monoclinic Br$_2$FRbSn (P2$_1$/m, monoclinic) | ML-r2SCAN+rVV10 | predicted band gap: 3.19 eV
tetragonal Ga$_7$PbSe$_9$Ti$_7$ (P4/nmm, tetragonal) | ML-r2SCAN+rVV10 | predicted band gap: 0.00 eV
Mo3Re2C (P4132) | ML-r2SCAN | predicted band gap: 0.00 eV
monoclinic Ba$_{15}$Cd$_5$Sb$_{16}$Y$_4$ (C2/c, monoclinic) | ML-r2SCAN | predicted band gap: 0.06 eV
GaTh3N5 (P4/mmm) | ML-r2SCAN | predicted band gap: 1.10 eV
Zr2Sn3Ge3 (Amm2) | ML-r2SCAN | predicted band gap: 0.00 eV
Zr8Hf4CN3 (P-3m1) | ML-r2SCAN | predicted band gap: 0.00 eV
cubic Cd$_4$Te$_3$V$_3$ (I-43d, cubic) | ML-r2SCAN+rVV10 | predicted band gap: 0.00 eV
orthorhombic AgHfIn$_8$Mg$_5$Rh$_4$ (Fmm2, orthorhombic) | ML-r2SCAN | predicted band gap: 0.00 eV
cubic Ag$_3$SnY$_4$ (I-43m, cubic) | ML-r2SCAN | predicted band gap: 0.00 eV
monoclinic O$_{12}$PaTa$_2$Tl$_3$ (P2$_1$, monoclinic) | ML-r2SCAN | predicted band gap: 1.52 eV
Rb4LiYb2HgF12 (P-1) | ML-r2SCAN | predicted band gap: 0.00 eV
tetragonal BeMn$_2$ (I4/mcm, tetragonal) | ML-PBEsol | predicted band gap: 0.00 eV
orthorhombic IrLu$_9$Pt$_3$Rh$_3$Si$_8$ (Pmn2$_1$, orthorhombic) | ML-r2SCAN | predicted band gap: 0.00 eV
tetragonal GaMnSi$_2$Y$_2$ (P-4m2, tetragonal) | ML-r2SCAN | predicted band gap: 0.00 eV
trigonal FeGa$_2$Sb$_3$ (P3m1, trigonal) | ML-r2SCAN | predicted band gap: 0.00 eV